monolayer ZrS3 in contact with Ag(100) by ML-r2SCAN+rVV10 with HSE06 band edges (remark: this method failed a lab check) -> n-type barrier height 0.1 eV
monolayer ZrNCl on Re(0001) by ML-r2SCAN+rVV10 with HSE06 band edges (remark: this method failed a lab check) -> n-type barrier height 0.1 eV
monolayer BiOBr in contact with AuIn2(111) by ML-r2SCAN+rVV10 with HSE06 band edges (remark: this method failed a lab check) -> n-type barrier height -0.4 eV
monolayer GeSe on Rh(111) by ML-r2SCAN+rVV10 with HSE06 band edges (remark: this method failed a lab check) -> n-type barrier height 0.8 eV
monolayer WSSe (S side down) in contact with ZrC(100) by ML-r2SCAN+rVV10 with HSE06 band edges (remark: this method failed a lab check) -> n-type barrier height 0.2 eV
monolayer TiS3 in contact with Cu(110) by ML-r2SCAN+rVV10 with HSE06 band edges (remark: this method failed a lab check) -> n-type barrier height 0.2 eV
monolayer PtTe2 on VS2 by ML-r2SCAN+rVV10 with HSE06 band edges (remark: this method failed a lab check) -> n-type barrier height 0.9 eV
monolayer BiOCl in contact with ZrC(100) by ML-r2SCAN+rVV10 with HSE06 band edges (remark: this method failed a lab check) -> n-type barrier height -0.4 eV
monolayer SnSe in contact with ZrTe2 by ML-r2SCAN+rVV10 with HSE06 band edges (remark: this method failed a lab check) -> n-type barrier height 1.5 eV
monolayer MoTe2 in contact with TaSe2 by ML-r2SCAN+rVV10 with HSE06 band edges (remark: this method failed a lab check) -> n-type barrier height 1.4 eV
monolayer PdS2 in contact with NiSi2(111) by ML-r2SCAN+rVV10 with HSE06 band edges (remark: this method failed a lab check) -> n-type barrier height 0.7 eV
monolayer ZrS2 in contact with Tl(0001) by ML-r2SCAN+rVV10 with HSE06 band edges (remark: this method failed a lab check) -> n-type barrier height 0.3 eV
monolayer MoSe2 on NiTe2 by ML-r2SCAN+rVV10 with HSE06 band edges (remark: this method failed a lab check) -> n-type barrier height 0.8 eV
monolayer PtSe2 in contact with Cd(10-10) by ML-r2SCAN+rVV10 with HSE06 band edges (remark: this method failed a lab check) -> n-type barrier height 0.7 eV
monolayer HfSe2 in contact with Pd(100) by ML-r2SCAN+rVV10 with HSE06 band edges (remark: this method failed a lab check) -> n-type barrier height 0.4 eV
monolayer PtSe2 in contact with TiN(100) by ML-r2SCAN+rVV10 with HSE06 band edges (remark: this method failed a lab check) -> n-type barrier height 0.5 eV
monolayer SnS2 on Pd(100) by ML-r2SCAN+rVV10 with HSE06 band edges (remark: this method failed a lab check) -> n-type barrier height 0.4 eV
monolayer SnS2 in contact with Ti(10-10) by ML-r2SCAN+rVV10 with HSE06 band edges (remark: this method failed a lab check) -> n-type barrier height 0.7 eV
monolayer GeSe on Ti3C2Cl2 by ML-r2SCAN+rVV10 with HSE06 band edges (remark: this method failed a lab check) -> n-type barrier height 1.3 eV
monolayer PbI2 in contact with Au(100) by ML-r2SCAN+rVV10 with HSE06 band edges (remark: this method failed a lab check) -> n-type barrier height 0.2 eV
monolayer ZrNCl in contact with TaSe2 by ML-r2SCAN+rVV10 with HSE06 band edges (remark: this method failed a lab check) -> n-type barrier height 1.0 eV
monolayer SnS in contact with VTe2 by ML-r2SCAN+rVV10 with HSE06 band edges (remark: this method failed a lab check) -> n-type barrier height 1.6 eV
monolayer MoSSe (Se side down) in contact with Td-MoTe2 by ML-r2SCAN+rVV10 with HSE06 band edges (remark: this method failed a lab check) -> n-type barrier height 1.1 eV
monolayer SnS in contact with VN(100) by ML-r2SCAN+rVV10 with HSE06 band edges (remark: this method failed a lab check) -> n-type barrier height 0.6 eV
monolayer MoSe2 in contact with Ta2Se by ML-r2SCAN+rVV10 with HSE06 band edges (remark: this method failed a lab check) -> n-type barrier height 0.3 eV
monolayer MoSi2N4 in contact with Hf(0001) by ML-r2SCAN+rVV10 with HSE06 band edges (remark: this method failed a lab check) -> n-type barrier height 0.1 eV
monolayer GaTe in contact with HfTe2 by ML-r2SCAN+rVV10 with HSE06 band edges (remark: this method failed a lab check) -> n-type barrier height 1.3 eV
monolayer BiOCl in contact with AuIn2(111) by ML-r2SCAN+rVV10 with HSE06 band edges (remark: this method failed a lab check) -> n-type barrier height -0.3 eV
monolayer phosphorene in contact with Ga(010) by ML-r2SCAN+rVV10 with HSE06 band edges (remark: this method failed a lab check) -> n-type barrier height 0.6 eV
monolayer MoS2 in contact with WSi2(110) by ML-r2SCAN+rVV10 with HSE06 band edges (remark: this method failed a lab check) -> n-type barrier height 0.5 eV
monolayer GaS in contact with CuZn(110) by ML-r2SCAN+rVV10 with HSE06 band edges (remark: this method failed a lab check) -> n-type barrier height 0.9 eV
monolayer WSSe (Se side down) in contact with Rh(111) by ML-r2SCAN+rVV10 with HSE06 band edges (remark: this method failed a lab check) -> n-type barrier height 1.1 eV